Wherever a method is named below, the value is a machine-learned estimate of what it would give, not a calculation or measurement. Some random noise has been added.

What does surrogate r2SCAN give for the relaxed separation energy per unit area of the Rh(111)/β-NaFeO2-type LiGaO2(010) boundary decorated with 11.2 atoms of B per square nanometre (remark: not checked against measurements)? about 2.4 J/m².
For reference, the surrogate HSE06 association energy (energy released on pairing, with all species neutral) for the Ru_Ga substitutional defect next to the Pd-on-Ga substitution in wurtzite GaN is about 1.2 eV.
The surrogate HSE06 prediction for the interstitial trapping energy (energy before capture minus energy after, neutral charge states throughout) of an interstitial Ag atom bound to the dopant-decorated vacancy N3V in Si is about 3.1 eV.
The value we adopt for the surrogate r2SCAN relaxed interfacial work of separation of an interface holding O at a coverage of 0.31 ML between Ni(111) and BaF2(111) (fluorite structure) (remark: not checked against measurements) is 0.2 J/m².
What does surrogate r2SCAN+rVV10 give for the work of separation (relaxed, with the impurity staying on whichever surface gives the lower energy) of the Ru(0001)-on-lithium niobate-type LiTaO3(10-10) interface carrying O at 7.1 atoms per nm² (remark: this method failed a lab check: a work of adhesion's change between two substrates)? 0.8 J/m2.
For one B atom in place of a host Si atom placed at the HfH2-on-Si(111) interface (remark: an idealized interface), we find the surrogate r2SCAN segregation energy (final minus initial energy as the dopant leaves the semiconductor interior for the best interface site) to be -0.7 eV.
Surrogate r2SCAN puts the dopant segregation energy (best interface site relative to the semiconductor interior, negative if the interface is preferred) for interstitial Sc at the interface of Si(001) with an overlayer of RhGe (remark: an idealized interface) at about -2.8 eV.
At the surrogate HSE06 level, the interstitial detachment energy (cost of moving the added interstitial far from the cluster, all species neutral) for the dopant-decorated vacancy Te3V in germanium after capturing the Co_i defect is 2.12 eV.
Question: For the Ag(001)/rutile-type SnO2(101) boundary decorated with a sheet density of 6.1e14 H atoms per cm² (remark: not checked against measurements), what is the work of separation after relaxation in surrogate r2SCAN? Answer: about 0.53 J/m².
The value we adopt for the surrogate r2SCAN+rVV10 relaxed film-substrate work of separation of the interface between Sb(0001) and monazite-type LaPO4(010) containing 3.1 H atoms per square nanometre (remark: this method failed a lab check: a work of adhesion's change between two substrates) is about 0.05 J/m2.
